# ML estimates for possibly hypothetical materials (not simulated directly)

When Ti16V20Cr3Rh (space group P1, no. 1) is calculated with ML-r2SCAN meta-GGA, the density ρ is 5.73 g/cm3.